Crystal & Space group & Method & Predicted Eg [eV] \\
\hline
monoclinic FrAgCu2S2 & C2/m & ML-HSE06 & 2.64 \\